Estimates, from a fitted model

Table. ML-estimated coefficient of thermal conductivity [W/(m K)].
LiTl3S2, 0.8
tetragonal Mn1 Pd2 Si3 [P4/mmm], 10
Nd1 O1 Sb1 Se2, 1.5
Gd4GaSbS7.2O1.8, 0.9
Cr1 Fe1 Sb1, 5.0
Al0.63B0.37N, 24
K3Ga2F6Cl3, 1.9
Ca4 P3, 2.6
SmIO [P4/nmm], 2.8
I3 Na1 Tl2, 0.28
AgAu2, 260
Nb3O8, 3.6
cubic CdTe0.3Se0.7 [F-43m], 3.3
Te3 Tl1, 2.1
Cs8Nb6O19, 1.2
TlInO2 [I4/mcm], 2.5